## CoSi₂(111)–single-layer MoSi₂N₄ interface
ML-r²SCAN+rVV10 results
rigid work of separation: 0.34 J m⁻²

## CoSi₂(111)–single-layer phosphorene interface
ML-r²SCAN+rVV10 results
rigid work of separation: 1.28 J m⁻²

## NbC(100)–single-layer MoSi₂N₄ interface
ML-r²SCAN+rVV10 results
rigid work of separation: 0.46 J m⁻²

## Sn(101)–single-layer MoTe₂ interface
ML-r²SCAN+rVV10 results
rigid work of separation: 0.40 J m⁻²

## PtTe₂–single-layer MoS₂ interface
ML-r²SCAN+rVV10 results
rigid work of separation: 0.28 J m⁻²

## Ru(101̄0)–single-layer MoSSe (Se side down) interface
ML-r²SCAN+rVV10 results
rigid work of separation: 1.50 J m⁻²

## Ta₂Se–single-layer MoSi₂N₄ interface
ML-r²SCAN+rVV10 results
rigid work of separation: 0.34 J m⁻²

## monolayer BiOBr on Cu(100)
ML-r²SCAN+rVV10 results
rigid work of separation: 0.50 J m⁻²

## Y(0001)–single-layer GeSe interface
ML-r²SCAN+rVV10 results
rigid work of separation: 4.29 J m⁻²

## Cd(0001)–single-layer GeS interface
ML-r²SCAN+rVV10 results
rigid work of separation: 0.50 J m⁻²

## TaN(100)–single-layer Sb₂Te₃ interface
ML-r²SCAN+rVV10 results
rigid work of separation: 1.86 J m⁻²

## Ta(110)–single-layer WSSe (S side down) interface
ML-r²SCAN+rVV10 results
rigid work of separation: 1.81 J m⁻²

## Ta₂Se–single-layer MoSSe (Se side down) interface
ML-r²SCAN+rVV10 results
rigid work of separation: 0.34 J m⁻²

## Cu(110)–single-layer MoS₂ interface
ML-r²SCAN+rVV10 results
rigid work of separation: 1.13 J m⁻²

## NiTe₂–single-layer Bi₂Te₃ interface
ML-r²SCAN+rVV10 results
rigid work of separation: 0.29 J m⁻²

## Re(0001)–single-layer WSi₂N₄ interface
ML-r²SCAN+rVV10 results
rigid work of separation: 0.48 J m⁻²

## Sc(101̄0)–single-layer WS₂ interface
ML-r²SCAN+rVV10 results
rigid work of separation: 2.11 J m⁻²

## Pb(110)–single-layer BiOCl interface
ML-r²SCAN+rVV10 results
rigid work of separation: 0.28 J m⁻²

## Ir(100)–single-layer BiOI interface
ML-r²SCAN+rVV10 results
rigid work of separation: 0.97 J m⁻²

## ZrTe₂–single-layer BiOBr interface
ML-r²SCAN+rVV10 results
rigid work of separation: 0.21 J m⁻²

## monolayer InSe on Rh(110)
ML-r²SCAN+rVV10 results
rigid work of separation: 1.97 J m⁻²

## Mg(101̄0)–single-layer WSSe (S side down) interface
ML-r²SCAN+rVV10 results
rigid work of separation: 0.56 J m⁻²

## monolayer WSe2 on In(001)
ML-r²SCAN+rVV10 results
rigid work of separation: 0.37 J m⁻²

## monolayer ZrS2 on Ir(111)
ML-r²SCAN+rVV10 results
rigid work of separation: 1.67 J m⁻²

## monolayer MoS2 on Mo(100)
ML-r²SCAN+rVV10 results
rigid work of separation: 2.69 J m⁻²

## Ti₂CCl₂–single-layer BiOCl interface
ML-r²SCAN+rVV10 results
rigid work of separation: 0.22 J m⁻²

## monolayer MoS2 on Y(10-10)
ML-r²SCAN+rVV10 results
rigid work of separation: 2.28 J m⁻²

## ZrTe₂–single-layer α-In₂Se₃ (tetrahedral In down) interface
ML-r²SCAN+rVV10 results
rigid work of separation: 0.26 J m⁻²

## Ta₂Se–single-layer ZrS₂ interface
ML-r²SCAN+rVV10 results
rigid work of separation: 0.43 J m⁻²

## TiN(100)–single-layer WSSe (Se side down) interface
ML-r²SCAN+rVV10 results
rigid work of separation: 0.55 J m⁻²

## monolayer Bi2Se3 on Zr(0001)
ML-r²SCAN+rVV10 results
rigid work of separation: 5.38 J m⁻²

## monolayer PdS2 on Mo(100)
ML-r²SCAN+rVV10 results
rigid work of separation: 5.85 J m⁻²